{"compound": "Ba7V2In3Ga7Mo7F51", "space_group": "P312", "method": "ML-r2SCAN+U shifted to the HSE06 gap", "Abbe number": 29.3}
{"compound": "Pt6GeS3", "space_group": "P21/m", "method": "ML-r2SCAN", "states at Fermi level [per eV per atom]": 0.355}